Surrogate-model predictions

ML-predicted HSE06 hybrid DFT gives W migration by the interstitial mechanism in SnO in P4/nmm (tetragonal, charge 0) a migration barrier of 1.21 eV.